Machine-learning estimates, not calculations

## β-trisilicon tetranitride (P6_3/m), complex of Mn at the Si position and Ga at the Si position (Mn(Si)–Ga(Si))
ML-HSE results
remark: shallow levels aren't counted
E_CBM - E(1-/2-): 3.04 eV

## wurtzite gallium mononitride, complex of a vacancy on the N sublattice and In at the Ga position (V(N)–In(Ga))
ML-HSE results
binding energy E_b for (In(Ga)-V(N))^•• formed from In(Ga)^× + V(N)^•• (positive means attraction): 0.39 eV

## zinc-blende CdTe (F-43m), Ge on Cd's site next to interstitial C
surrogate HSE results
binding energy E_b for (Ge(Cd)-C(i))^•• formed from Ge(Cd)^•• + C(i)^× (positive means attraction): 0.49 eV

## c-elemental silicon, complex of Se on a lattice site and Ag on a lattice site (Se(Si)–Ag(Si))
ML-HSE results
binding energy E_b for (Ag(Si)-Se(Si))^× formed from Ag(Si)′ + Se(Si)^• (positive means attraction): 2.13 eV

## ZnSe (F-43m), Pd migration by the interstitial mechanism, zinc-blende, charge 0
ML-predicted r²SCAN results
migration barrier: 0.46 eV

## columbium (Im-3m), diffusion of Nb-site Au via Nb vacancies, bcc
estimated r²SCAN results
migration barrier: 1.24 eV

## C (Fd-3m), As on C's site next to Sb on C's site
estimated HSE results
remark: shallow levels aren't counted
E(2+/1+) - E_VBM: 3.24 eV

## TiSi2 (Fddd), Ni migration by the vacancy mechanism, C54, on Si's site, paired with a vacancy of Si
estimated r²SCAN results
migration barrier: 1.12 eV

## platinum (Fm-3m), F hopping between interstitial positions, fcc
estimated r²SCAN results
migration barrier: 0.99 eV

## rutile titanium(IV) oxide, complex of Na at the Ti position and Mg at the Ti position (Na(Ti)–Mg(Ti))
estimated HSE results
remark: shallow levels aren't counted
E(0/1-) - E_VBM: 0.39 eV

## monoclinic zirconium(IV) oxide, complex of interstitial O and an interstitial Cu atom (O(i)–Cu(i))
ML-predicted HSE results
remark: shallow levels aren't counted
E(3+/2+) - E_VBM: 0.68 eV

## monoclinic hafnium(IV) oxide (P2_1/c), complex of an interstitial H atom and Mo at the Hf position (H(i)–Mo(Hf))
estimated HSE results
binding energy E_b for neutral pair from neutral constituents (positive means attraction): 1.6 eV

## 4H-carborundum, complex of an interstitial Fe atom and Ti at the Si position (Fe(i)–Ti(Si))
ML-predicted HSE results
remark: shallow levels aren't counted
E(2+/1+) - E_VBM: 0.46 eV

## ordered In0.5Ga0.5As (P-4m2), Ru hopping between interstitial positions, ordered zinc-blende, charge state 0
ML-HSE results
migration barrier: 0.64 eV

## boron nitride (F-43m), Cr hopping between interstitial positions, zinc-blende, charge state 0
estimated HSE results
migration barrier: 2.32 eV

## tetragonal strontium titanium trioxide, complex of an interstitial Na atom and Fe at the Ti position (Na(i)–Fe(Ti))
ML-HSE results
binding energy E_b for Fermi level at the host's own trapped hole's level (positive means attraction): 0.09 eV

## α-quartz SiO2 (P3221), vacancy of Si next to interstitial K
ML-estimated HSE results
binding energy E_b for neutral pair from neutral constituents (positive means attraction): 6.55 eV

## molybdenite (moly disulfide) (P6_3/mmc), complex of an interstitial H atom and Mg at the Mo position (H(i)–Mg(Mo))
surrogate HSE results
binding energy E_b for (Mg(Mo)-H(i))′ formed from Mg(Mo)′′ + H(i)^• (positive means attraction): 1.43 eV

## zirconium(III) nitride (Fm-3m), diffusion of Zr-site H via Zr vacancies, rock-salt
estimated r²SCAN results
migration barrier: 3.07 eV

## aluminum(III) oxide (R-3c), C hopping between interstitial positions, corundum, charge state +2
ML-HSE results
migration barrier: 3.12 eV

## rutile tin(IV) oxide, complex of a vacancy on the Sn sublattice and As at the O position (V(Sn)–As(O))
ML-HSE results
binding energy E_b for (As(O)-V(Sn))′ formed from As(O)^× + V(Sn)′ (positive means attraction): 5.41 eV

## beta-gallium sesquioxide, complex of interstitial O and Mo at the Ga position (O(i)–Mo(Ga))
ML-predicted HSE results
remark: shallow levels aren't counted
E(2+/1+) - E_VBM: 1.36 eV

## germanium(IV) oxide (P4_2/mnm), Br hopping between interstitial positions, rutile, charge state +1
ML-predicted HSE results
migration barrier: 0.65 eV

## indium gallium zinc oxide (P2/m), complex of an interstitial F atom and La at the In position (F(i)–La(In)), an ordered alloy
ML-estimated HSE results
binding energy E_b for neutral pair from neutral constituents (positive means attraction): 0.61 eV